Output of a DFT surrogate for materials that may not exist.

Formula & Symmetry & Functional & Result \\
\hline
KMgP & P4/nmm & ML-r2SCAN+rVV10 & average linear thermal expansion coefficient at 300 K 18.9 ppm/K \\
CaO2 & I4/mmm & ML-DFT-r2SCAN & average linear thermal expansion coefficient at 300 K 19.0 ppm/K \\
Al4Ni15Pd2Si2 & C2/m & ML-r2SCAN, quasi-harmonic to first order & mean linear thermal expansion coefficient at 300 K from r2SCAN 11.0 ppm/K \\
BiGaO2S & P4mm & ML-r2SCAN, quasi-harmonic to first order & mean linear thermal expansion coefficient at 300 K from r2SCAN 9.2 ppm/K \\
GeSc2 & P-62m & ML-r2SCAN, quasi-harmonic to first order & mean linear thermal expansion coefficient at 300 K from r2SCAN 11.5 ppm/K \\
Bi2CaO4 & Pnma & ML-r2SCAN, quasi-harmonic to first order & mean linear thermal expansion coefficient at 300 K from r2SCAN 14.0 ppm/K \\
Li3Ga2C3 & P-3m1 & ML-DFT-r2SCAN & average linear thermal expansion coefficient at 300 K 19.0 ppm/K \\
HfTi3N4 & Pm-3m & ML-r2SCAN, quasi-harmonic to first order & mean linear thermal expansion coefficient at 300 K from r2SCAN 7.8 ppm/K \\
Ba2GeO4 & Pm & ML-r2SCAN, quasi-harmonic to first order & mean linear thermal expansion coefficient at 300 K from r2SCAN 13.9 ppm/K \\
MgY2Co6 & I41/amd & ML-r2SCAN, quasi-harmonic to first order & mean linear thermal expansion coefficient at 300 K from r2SCAN 12.1 ppm/K \\
CaO6Rh3 & P21/m & ML-r2SCAN, quasi-harmonic to first order & mean linear thermal expansion coefficient at 300 K from r2SCAN 7.3 ppm/K \\
Si2TePdS5 & Aea2 & ML-r2SCAN+rVV10 & average linear thermal expansion coefficient at 300 K 12.5 ppm/K \\
LaRh16S3Te20 & C2 & ML-r2SCAN+rVV10, quasi-harmonic to first order & mean linear thermal expansion coefficient at 300 K from r2SCAN 8.8 ppm/K \\
Cr2Ga7Mo14Rb & Cmcm & ML-r2SCAN, quasi-harmonic to first order & mean linear thermal expansion coefficient at 300 K from r2SCAN 9.5 ppm/K \\
perovskite O3ScY & - & ML-r2SCAN, quasi-harmonic to first order & mean linear thermal expansion coefficient at 300 K from r2SCAN 7.6 ppm/K \\
GaMn3Sc4 & R-3m & ML-r2SCAN, quasi-harmonic to first order & mean linear thermal expansion coefficient at 300 K from r2SCAN 14.4 ppm/K \\
BiLiY & P21/m & ML-r2SCAN, quasi-harmonic to first order & mean linear thermal expansion coefficient at 300 K from r2SCAN 16.6 ppm/K \\
FeTiTe & F-43m & ML-r2SCAN, quasi-harmonic to first order & mean linear thermal expansion coefficient at 300 K from r2SCAN 8.2 ppm/K \\
W3Zn & P63/mmc & ML-DFT-r2SCAN & average linear thermal expansion coefficient at 300 K 6.1 ppm/K \\
La2Al12V24Sn & Pmm2 & ML-DFT-r2SCAN & average linear thermal expansion coefficient at 300 K 9.3 ppm/K \\
F8MgNa6 & F-43m & ML-r2SCAN, quasi-harmonic to first order & mean linear thermal expansion coefficient at 300 K from r2SCAN 28.2 ppm/K \\
CdO4Pd3 & Pm-3n & ML-DFT-r2SCAN & average linear thermal expansion coefficient at 300 K 6.8 ppm/K \\
GeSi7Ta16 & Fmmm & ML-r2SCAN, quasi-harmonic to first order & mean linear thermal expansion coefficient at 300 K from r2SCAN 6.2 ppm/K \\
N5Zr6 & C2/m & ML-r2SCAN, quasi-harmonic to first order & mean linear thermal expansion coefficient at 300 K from r2SCAN 6.3 ppm/K \\